Estimates, from a fitted model

For each compound: ML-estimated bandgap [eV]; ML-estimated highest optical mode frequency [cm⁻¹]; ML-estimated ε_0
Cr0.6Mn0.4Cl2: 3.15 360 5.9
LiCd3PS6: 2.98 560 10
As2S2Se: 2.03 360 12
Mg3Sb1.89Sc0.04Te0.11 (P-3m1, #164): 0.92 260 27
Ba0.6Sr0.4ZnSO: 3.72 610 13
KBa4Tl3O9: 2.28 550 20
potassium sodium yttrium iodide K2NaYI6: 3.69 180 6.9
Na2CuSb0.5Sc0.5S3: 1.59 370 15
iridium bismuth lead oxide Ir2Bi2PbO9: 0.37 690 38
barium strontium tungsten oxide BaSr2WO6: 3.67 820 22
Nb0.01S2W0.99: 2.05 450 11
sodium potassium arsenide Na2KAs: 1.02 160 14
Li2TeBr4I2: 1.86 290 10
BaEr0.4La1.6ZnS5: 2.74 370 19
K6PO5Cl (F-43m, #216): 4.76 870 6.9
potassium lithium palladium sulfide K1.25Li0.75PdS2: 1.68 410 10
Fe0.776Sb0.194Se2: 0.66 300 21
silver sodium aluminum oxide AgNaAl2O4: 3.63 780 9
cesium telluride Cs2Te3 (Pnma, #62): 0.99 170 10
Cu2SnMgSe2S2: 1.45 350 10
sodium zirconium telluride Na4ZrTe4: 2.17 240 8
Te0.85W0.15O2: 3.44 880 29
CaSF: 2.86 530 9
SbS2I0.8N0.2Cl6: 2.40 690 8
BaLaMgTa0.03Nb0.97O6: 3.91 800 28
CdAgSCl: 2.44 300 13
lead orthogermanate (R-3, #148): 3.23 790 18
barium thallium indium selenide Ba3Tl4In5Se13: 1.92 220 15
Rb2Si3GeO9: 6.49 1100 6.8
BeZn2As2H4O6: 4.16 2200 6.7
CsSiAgSe3: 2.37 480 8
Cs3.96K0.04HgSe4HO0.5 (P21/c): 1.76 1000 9